Machine-learning estimates, not calculations

compound & functional & remark & ideal work of separation (W_sep) [J m-2] \\
\hline
InN(101̄0) [P6₃mc] covered by LaB₆(111) [Pm3̄m] & estimated r2SCAN+rVV10 & this method failed a lab check: work of separation & 1.79 \\
C2/m CuAl(11-2) on Fm-3m ScSb(100) & estimated r2SCAN+rVV10 & - & 1.47 \\
RuSi(100) [P2₁3] covered by Mo₅Si₃(100) [I4/mcm] & estimated r2SCAN+rVV10 & this method failed a lab check: work of separation & 4.37 \\
I4/mcm Co2B(110) on Fm-3m HfO2(111) & estimated r2SCAN+rVV10 & this method failed a lab check: work of separation & 1.72 \\